Estimates for ideal, clean interfaces

estimated r2SCAN+rVV10 predicts that VIr3(111)/RuTe2(111) (remark: this method failed a lab check: work of separation) has a work of separation of 2.46 J/m². estimated r2SCAN+rVV10 gives YPO4(110)/NiF2(100) a work of separation of 1.84 J/m². estimated r2SCAN+rVV10 predicts that Cd(10-10)/Zr3AlN(010) has a work of separation of 2.81 J/m². estimated r2SCAN+rVV10 predicts that Ti3AlC2(0001)/PtSb(10-10) has a work of separation of 3.23 J/m². estimated r2SCAN+rVV10 predicts that P63/mcm Sc5Ge3(10-10) on I4/mmm Gd2BiO2(001) has a work of separation of 2.33 J/m². estimated r2SCAN+rVV10 gives TiSi(001)/MoC(10-11) a work of separation of 3.67 J/m². estimated r2SCAN+rVV10 gives NdSe(100)/Y2BiO2(001) a work of separation of 1.36 J/m². estimated r2SCAN+rVV10 gives GaSb(100)/AgAlSe2(101) a work of separation of 0.74 J/m². estimated r2SCAN+rVV10 predicts that Mo(110) on a Pt-terminated PtCoO2(0001) (delafossite type) substrate (remark: this method has passed no lab check, and failed one on pairs that react) has a work of separation of 6.61 J/m². estimated r2SCAN+rVV10 predicts that P-3m1 Ti2O(01-11) on P4/nmm PrSF(001) (remark: this method failed a lab check: work of separation) has a work of separation of 1.72 J/m². estimated r2SCAN+rVV10 gives ThP(100)/MgO(100) (remark: this method failed a lab check: work of separation) a work of separation of 0.64 J/m². estimated r2SCAN+rVV10 gives TaRu(110)/Y6WO12(10-11) (remark: this method failed a lab check: work of separation) a work of separation of 2.64 J/m².